Estimated by a model fitted to DFT

{"compound": "beta-Ga2O3", "space_group": "C2/m", "system": "B on Ga's site next to Ca on Ga's site", "method": "ML-predicted HSE", "pairing energy (n-type limit, EF = Ec, positive if bound) [eV]": 0.42}
{"compound": "monoclinic HfO2", "system": "vacancy–Cu defect pair (V_O–Cu_i)", "method": "ML-estimated HSE", "pairing energy ((V_O-Cu_i)′ from V_O^{×} + Cu_i′, positive if bound) [eV]": 1.49}
{"compound": "θ-Al2O3", "system": "La–O defect pair (La_Al–O_i)", "method": "ML-HSE", "pairing energy ((La_Al-O_i)^{•} from La_Al^{×} + O_i^{•}, positive if bound) [eV]": 0.71}
{"compound": "4H-SiC", "space_group": "P63mc", "system": "vacancy–Cu defect pair (V_C–Cu_i)", "method": "ML-HSE", "pairing energy ((V_C-Cu_i)^{×} from V_C′ + Cu_i^{•}, positive if bound) [eV]": 2.97}